# ML estimates (not first-principles results)

According to ML-r²SCAN, amorphous Co60Ni34B6 (remark: a learned potential made the glass) has a ΔE_form of 0.1 eV per atom.
At the ML-r²SCAN level, a-Cu0.41Cr0.3Ni0.29 (remark: a learned potential made the glass) shows a ΔE_form of 0.2 eV per atom.
According to ML-r2SCAN+rVV10, amorphous Fe54Co46 oxynitride with 22% N (remark: a learned potential made the glass) has a ΔE_form of -1.3 eV per atom.
At the ML-r2SCAN+rVV10 level, melt-quenched amorphous As0.46Se0.25Si0.24Te0.05 (remark: a learned potential made the glass) shows a ΔE_form of -0.1 eV per atom.
According to ML-r2SCAN+rVV10, melt-quenched amorphous Te0.77Se0.13Ge0.05Sb0.05 (remark: a learned potential made the glass) has a ΔE_form of 0.1 eV per atom.
According to ML-r2SCAN+rVV10, amorphous Hf61Al33Zr6 oxide (remark: a learned potential made the glass) has a ΔE_form of -3.6 eV per atom.
According to ML-r2SCAN+rVV10, melt-quenched amorphous B0.66La0.2Zr0.14O1.57 (remark: a learned potential made the glass) has a ΔE_form of -3.0 eV per atom.
According to ML-r2SCAN+rVV10, melt-quenched amorphous Se0.69B0.31 (remark: a learned potential made the glass) has a ΔE_form of -0.3 eV per atom.
At the ML-r2SCAN+rVV10 level, melt-quenched amorphous N0.61Y0.39 (ρ = 2.608 g/cm³) (remark: a learned potential made the glass) shows a ΔE_form of -1.6 eV per atom.
According to ML-r²SCAN, amorphous Fe70Si22Nb8 (remark: a learned potential made the glass) has a ΔE_form of -0.1 eV per atom.
At the ML-r²SCAN level, a-Zr0.69Ni0.31 (remark: a learned potential made the glass) shows a ΔE_form of -0.2 eV per atom.
According to ML-r²SCAN, amorphous Ca35Zr52Ti13 (remark: a learned potential made the glass) has a ΔE_form of 0.3 eV per atom.
At the ML-r2SCAN+rVV10 level, melt-quenched amorphous Si0.56B0.29Ti0.15O1.86 (remark: a learned potential made the glass) shows a ΔE_form of -2.9 eV per atom.
At the ML-r2SCAN+rVV10 level, amorphous Te57Al27Si16 oxide (remark: a learned potential made the glass) shows a ΔE_form of -1.9 eV per atom.
According to ML-r2SCAN+rVV10, melt-quenched amorphous Te0.91Ge0.09 (remark: a learned potential made the glass) has a ΔE_form of 0.1 eV per atom.
At the ML-r²SCAN level, a-Ca0.71B0.29 (remark: a learned potential made the glass) shows a ΔE_form of -0.1 eV per atom.
At the ML-r2SCAN+rVV10 level, amorphous Si95Ni5 oxynitride with 45% N (remark: a learned potential made the glass) shows a ΔE_form of -2.0 eV per atom.
According to ML-r2SCAN+rVV10, melt-quenched amorphous W0.58Si0.31Zn0.11O2.47 (remark: a learned potential made the glass) has a ΔE_form of -2.4 eV per atom.
According to ML-r²SCAN, a-Al0.36Ni0.3P0.28Ta0.06 (remark: a learned potential made the glass) has a ΔE_form of -0.5 eV per atom.
According to ML-r2SCAN+rVV10, melt-quenched amorphous Ge0.35Si0.35In0.3 (remark: a learned potential made the glass) has a ΔE_form of 0.1 eV per atom.
According to ML-r2SCAN+rVV10, melt-quenched amorphous Ge0.41W0.34Si0.14As0.11 (remark: a learned potential made the glass) has a ΔE_form of 0.2 eV per atom.
According to ML-r2SCAN+rVV10, amorphous La62Cr38 oxide (remark: a learned potential made the glass) has a ΔE_form of -3.1 eV per atom.
According to ML-r2SCAN+rVV10, melt-quenched amorphous Hf0.94Si0.03Sc0.03O1.99 (remark: a learned potential made the glass) has a ΔE_form of -3.7 eV per atom.
According to ML-r2SCAN+rVV10, melt-quenched amorphous La0.55Zr0.22Ti0.11Hf0.12O1.72 (remark: a learned potential made the glass) has a ΔE_form of -3.7 eV per atom.
At the ML-r2SCAN+rVV10 level, melt-quenched amorphous C-Si (46 at.% Si, balance C, ρ = 2.645 g/cm³) (remark: a learned potential made the glass) shows a ΔE_form of 0.3 eV per atom.
At the ML-r2SCAN+rVV10 level, melt-quenched amorphous Sn0.42In0.28Mg0.15Pb0.15O1.56 (remark: a learned potential made the glass) shows a ΔE_form of -1.9 eV per atom.
At the ML-r2SCAN+rVV10 level, melt-quenched amorphous boron aluminum oxynitride (Al/(B+Al) = 0.24, N/(N+O) = 0.4) (remark: a learned potential made the glass) shows a ΔE_form of -1.9 eV per atom.
At the ML-r2SCAN+rVV10 level, melt-quenched amorphous Si0.74Zr0.26O2 (remark: a learned potential made the glass) shows a ΔE_form of -3.1 eV per atom.
At the ML-r2SCAN+rVV10 level, amorphous Co42Si29Al29 oxynitride with 33% N (remark: a learned potential made the glass) shows a ΔE_form of -2.0 eV per atom.
At the ML-r²SCAN level, a-Co0.76Hf0.12B0.12 (remark: a learned potential made the glass) shows a ΔE_form of 0.0 eV per atom.
At the ML-r2SCAN+rVV10 level, melt-quenched amorphous silicon zirconium oxynitride (Zr/(Si+Zr) = 0.43, N/(N+O) = 0.55) (remark: a learned potential made the glass) shows a ΔE_form of -2.1 eV per atom.
According to ML-r2SCAN+rVV10, melt-quenched amorphous Te0.47Al0.22Nb0.22Y0.09O1.96 (remark: a learned potential made the glass) has a ΔE_form of -2.2 eV per atom.